1. I4/mmm Ba<sub>2</sub>ZrO<sub>4</sub>(110) on I4/mmm OsAl<sub>2</sub>(101): ML-r²SCAN+rVV10 with HSE06 band edges hole barrier from Ba<sub>2</sub>ZrO<sub>4</sub> into OsAl<sub>2</sub> -3.5 eV
2. P42/mnm MgF2(100) on Cc Cu2GeS3(010): ML-r²SCAN+rVV10 with HSE06 band edges hole barrier from MgF<sub>2</sub> into Cu<sub>2</sub>GeS<sub>3</sub> -6.1 eV
3. Fm-3m BaO(100) on C2/c LaNbO<sub>4</sub>(010): ML-r²SCAN+rVV10 with HSE06 band edges hole barrier from BaO into LaNbO<sub>4</sub> 1.9 eV
4. Fm-3m Li2Se(110) on Fm-3m Rb2SnCl6(110), fit 2: ML-r²SCAN+rVV10 with HSE06 band edges hole barrier from Li<sub>2</sub>Se into Rb<sub>2</sub>SnCl<sub>6</sub> 2.8 eV
5. Fm-3m SrF<sub>2</sub>(111) on C2/m Al<sub>2</sub>O<sub>3</sub>(100): ML-r²SCAN+rVV10 with HSE06 band edges hole barrier from SrF<sub>2</sub> into Al<sub>2</sub>O<sub>3</sub> -2.5 eV
6. P6<sub>3</sub>/mmc SrAgP(10-10) on P2<sub>1</sub>2<sub>1</sub>2<sub>1</sub> BaGeO<sub>3</sub>(001): ML-r²SCAN+rVV10 with HSE06 band edges hole barrier from SrAgP into BaGeO<sub>3</sub> 4.5 eV
7. I-4 BAsO<sub>4</sub>(100) on I-42d CuBS<sub>2</sub>(101): ML-r²SCAN+rVV10 with HSE06 band edges hole barrier from BAsO<sub>4</sub> into CuBS<sub>2</sub> -5.1 eV
8. P2/c ScTaO4(010) on Cmc21 Y3GaO6(110): ML-r²SCAN+rVV10 with HSE06 band edges hole barrier from ScTaO<sub>4</sub> into Y<sub>3</sub>GaO<sub>6</sub> -0.7 eV
9. P4/nmm PbBrF(001) on P-3m1 CaMg<sub>2</sub>N<sub>2</sub>(0001): ML-r²SCAN+rVV10 with HSE06 band edges hole barrier from PbBrF into CaMg<sub>2</sub>N<sub>2</sub> -3.3 eV
10. R-3m KHoS2(10-14) on P-4m2 InGaSb2(001) [zincblende (100)]: ML-r²SCAN+rVV10 with HSE06 band edges (remark: 4f levels left out) hole barrier from KHoS<sub>2</sub> into InGaSb<sub>2</sub> -2.4 eV
11. Fm-3m SrS(100) on P4/nmm SrTiN<sub>2</sub>(001): ML-r²SCAN+rVV10 with HSE06 band edges hole barrier from SrS into SrTiN<sub>2</sub> -1.2 eV
12. P41212 SiO2(100) on Pnma Ca2Ge(011): ML-r²SCAN+rVV10 with HSE06 band edges hole barrier from SiO<sub>2</sub> into Ca<sub>2</sub>Ge -5.3 eV
13. F-43m GaP(110) on R-3m Bi<sub>2</sub>Se<sub>3</sub>(0001): ML-r²SCAN+rVV10 with HSE06 band edges hole barrier from GaP into Bi<sub>2</sub>Se<sub>3</sub> 0.2 eV
14. Fm-3m GeTe(100) on R-3m ScAlCO(01-12): ML-r²SCAN+rVV10 with HSE06 band edges hole barrier from GeTe into ScAlCO 0.4 eV
15. P4/nbm BaAl<sub>2</sub>Te<sub>4</sub>(100) on Cmc2<sub>1</sub> BaMgF<sub>4</sub>(010): ML-r²SCAN+rVV10 with HSE06 band edges hole barrier from BaAl<sub>2</sub>Te<sub>4</sub> into BaMgF<sub>4</sub> 4.9 eV
16. R-3m Ba<sub>2</sub>NF(10-14) on P-3m1 MgCl<sub>2</sub>(0001): ML-r²SCAN+rVV10 with HSE06 band edges hole barrier from Ba<sub>2</sub>NF into MgCl<sub>2</sub> 5.8 eV